Surrogate-model predictions

According to estimated r²SCAN+rVV10, P-6m2 InSe(0001) on I-42d CaGeN2(110) has an ideal work of separation (W_sep) of 0.39 J m⁻².

According to estimated r²SCAN+rVV10, Cmcm VB(010) on Pm-3m VTc(111) has an ideal work of separation (W_sep) of 5.14 J m⁻².

At the estimated r²SCAN+rVV10 level, hexagonal NiAs(101̄1) on top of orthorhombic Cu₂SnTe₃(010) shows an ideal work of separation (W_sep) of 1.2 J m⁻².

According to estimated r²SCAN+rVV10, hexagonal WSe₂(0001) on top of tetragonal Ba₂SnO₄(001) has an ideal work of separation (W_sep) of 0.41 J m⁻².

At the estimated r²SCAN+rVV10 level, hexagonal LaCu₂(0001) on top of cubic AlSb(111)B (remark: this method failed a lab check: work of separation) shows an ideal work of separation (W_sep) of 1.93 J m⁻².

According to estimated r²SCAN+rVV10, Pnma PbCl2(001) on R-3m La2GeI2(0001) has an ideal work of separation (W_sep) of 0.25 J m⁻².

At the estimated r²SCAN+rVV10 level, cubic ScAs(100) on top of cubic ZnS(100) (remark: this method failed a lab check: work of separation) shows an ideal work of separation (W_sep) of 1.2 J m⁻².

At the estimated r²SCAN+rVV10 level, Pm-3m LiTl(100) on Pm-3m NdCd(100) shows an ideal work of separation (W_sep) of 1.77 J m⁻².

According to estimated r²SCAN+rVV10, orthorhombic Mo₂C(101) on top of cubic NbO(110) has an ideal work of separation (W_sep) of 3.74 J m⁻².

According to estimated r²SCAN+rVV10, orthorhombic BaSiO₃(001) on top of hexagonal WSe₂(0001) has an ideal work of separation (W_sep) of 0.33 J m⁻².

According to estimated r²SCAN+rVV10, cubic Ar(111) on top of tetragonal GeO₂(100) has an ideal work of separation (W_sep) of 0.14 J m⁻².

According to estimated r²SCAN+rVV10, monoclinic MoO₂(010) on top of orthorhombic TiGe₂(010) has an ideal work of separation (W_sep) of 2.02 J m⁻².

According to estimated r²SCAN+rVV10, rhombohedral RbLaO₂(101̄4) on top of orthorhombic Bi₂Al₄O₉(010) has an ideal work of separation (W_sep) of 0.61 J m⁻².

At the estimated r²SCAN+rVV10 level, orthorhombic Zr₃AlN(001) on top of monoclinic GdTaO₄(010) (remark: this method failed a lab check: work of separation) shows an ideal work of separation (W_sep) of 1.63 J m⁻².

At the estimated r²SCAN+rVV10 level, cubic LaSb(100) on top of tetragonal Ti₄O₅(001) shows an ideal work of separation (W_sep) of 1.45 J m⁻².

At the estimated r²SCAN+rVV10 level, Fd-3m Ag2MoO4(110) on Fm-3m NaF(100) shows an ideal work of separation (W_sep) of 0.42 J m⁻².

According to estimated r²SCAN+rVV10, the Ru(0001)/LiNbO₃(112̄0) interface (remark: this method failed a lab check: a work of adhesion's change between two substrates) has a separation work of 1.52 J m⁻².

According to estimated r²SCAN+rVV10, tetragonal CuAlS₂(110) on top of cubic InP(110) has an ideal work of separation (W_sep) of 0.48 J m⁻².

At the estimated r²SCAN+rVV10 level, La(111) on MoSi2(001) (molybdenum disilicide structure) (remark: this method has passed no lab check, and failed one on pairs that react) shows a separation work of 3.33 J m⁻².

According to estimated r²SCAN+rVV10, rhombohedral TlBiS₂(0001) on top of trigonal La₂O₂S(0001) has an ideal work of separation (W_sep) of 0.27 J m⁻².

According to estimated r²SCAN+rVV10, tetragonal Hf₃Ge(100) on top of tetragonal NbGa₃(001) has an ideal work of separation (W_sep) of 3.32 J m⁻².

At the estimated r²SCAN+rVV10 level, Fm-3m Mg2Sn(110) on F-43m YPtSb(100) shows an ideal work of separation (W_sep) of 1.54 J m⁻².

At the estimated r²SCAN+rVV10 level, R32 Ni3S2(01-12) on Im-3m V(110) shows an ideal work of separation (W_sep) of 4.11 J m⁻².

According to estimated r²SCAN+rVV10, tetragonal In(101) on top of cubic Ni₃Si(110) has an ideal work of separation (W_sep) of 3.26 J m⁻².

According to estimated r²SCAN+rVV10, orthorhombic Ca₃GeO(110) on top of hexagonal CdBr₂(0001) [4H polytype] has an ideal work of separation (W_sep) of 0.58 J m⁻².

At the estimated r²SCAN+rVV10 level, cubic TiRe(110) on top of rhombohedral KYS₂(101̄4) (remark: this method failed a lab check: work of separation) shows an ideal work of separation (W_sep) of 1.49 J m⁻².

At the estimated r²SCAN+rVV10 level, orthorhombic Ru₅Si₃(010) on top of cubic PrHg(110) shows an ideal work of separation (W_sep) of 3.56 J m⁻².

At the estimated r²SCAN+rVV10 level, cubic Cu(100) on top of cubic PtIn₂(110) shows an ideal work of separation (W_sep) of 2.58 J m⁻².

At the estimated r²SCAN+rVV10 level, hexagonal ZrTe(101̄0) on top of cubic ZrN(100) shows an ideal work of separation (W_sep) of 1.09 J m⁻².

At the estimated r²SCAN+rVV10 level, I-42d CaGeN2(001) on I4/mmm Sr3Ti2O7(001) shows an ideal work of separation (W_sep) of 1.78 J m⁻².

According to estimated r²SCAN+rVV10, Pnnm CrB4(101) on Pm-3m YPd3(110) has an ideal work of separation (W_sep) of 3.14 J m⁻².

At the estimated r²SCAN+rVV10 level, rhombohedral Cs₂O(101̄4) on top of orthorhombic SrZnO₂(001) shows an ideal work of separation (W_sep) of 0.84 J m⁻².